Estimates for ideal, clean interfaces

formula & functional & remark & W$_{sep}$ [J m⁻²] \\
\hline
film of Ga(111) on CuAl(11-2) & ML-estimated r²SCAN+rVV10 & - & 2.31 \\
film of RuAl(100) on ZrSi$_{2}$(021) & ML-estimated r²SCAN+rVV10 & - & 5.66 \\
film of HfMo$_{2}$(110) on SrMg(111) & ML-estimated r²SCAN+rVV10 & - & 2.45 \\
TiAl(101) on top of Si-ended Ti$_{3}$SiC$_{2}$(0001) & ML-estimated r²SCAN+rVV10 & this method has passed no lab check, and failed one on pairs that react & 3.85 \\
film of Pd(100) on ZnCl$_{2}$(100) & ML-estimated r²SCAN+rVV10 & this method failed a lab check: work of separation & 1.11 \\
film of CoAl(110) on ZrB$_{2}$(10-11) & ML-estimated r²SCAN+rVV10 & - & 3.82 \\
film of cubic SrZrO$_{3}$(100) on Ba$_{2}$ZrO$_{4}$(001) & ML-estimated r²SCAN+rVV10 & - & 2.62 \\
film of Pa(101) on AlNbO$_{4}$(110) & ML-estimated r²SCAN+rVV10 & this method failed a lab check: work of separation & 2.68 \\
film of YGe$_{3}$(010) on Ga$_{2}$AsP(100) [zincblende (110)] & ML-estimated r²SCAN+rVV10 & this method failed a lab check: work of separation & 1.84 \\
film of Ti(10-10) on ZrTe(11-20) & ML-estimated r²SCAN+rVV10 & - & 2.71 \\
Fm-3m Au(100) on P4/nmm CuMnAs(001) & ML-estimated r²SCAN+rVV10 & - & 3.06 \\
film of NiTe$_{2}$(0001) on ScPt$_{3}$(111) & ML-estimated r²SCAN+rVV10 & - & 1.96 \\
film of Mg(10-11) on MgH$_{2}$(100) & ML-estimated r²SCAN+rVV10 & this method failed a lab check: work of separation & 0.71 \\
film of SrPd$_{2}$(100) on Si$_{3}$Ge(210) [diamond structure (310)] & ML-estimated r²SCAN+rVV10 & this method failed a lab check: work of separation & 2.81 \\
Fddd TiGe2(111) on I4/mmm VNi3(101) & ML-estimated r²SCAN+rVV10 & - & 4.26 \\
film of HfRu(100) on Pt(100) & ML-estimated r²SCAN+rVV10 & - & 6.59 \\
film of Sc$_{5}$Ge$_{3}$(10-11) on Ni$_{2}$Ge(101) & ML-estimated r²SCAN+rVV10 & - & 2.92 \\
film of Hf$_{5}$Te$_{4}$(100) on SrRuO$_{3}$(100) & ML-estimated r²SCAN+rVV10 & - & 1.99 \\
film of SrGd$_{2}$O$_{4}$(001) on ScAlN$_{2}$(110) [wurtzite (10-10)] & ML-estimated r²SCAN+rVV10 & - & 1.69 \\
film of ZrCl$_{2}$(0001) on Ba$_{2}$ZrO$_{4}$(001) & ML-estimated r²SCAN+rVV10 & - & 0.2 \\
film of RuAl(110) on RbLuO$_{2}$(10-14) & ML-estimated r²SCAN+rVV10 & this method failed a lab check: work of separation & 0.87 \\
film of NbGa$_{3}$(101) on TiAl$_{3}$(001) & ML-estimated r²SCAN+rVV10 & - & 3.14 \\
film of Hf$_{2}$Ge(112) on AlN(0001)B & ML-estimated r²SCAN+rVV10 & this method failed a lab check: work of separation & 2.76 \\
P21/m ZrS3(001) on R-3m B6As(10-11) & ML-estimated r²SCAN+rVV10 & - & 1.13 \\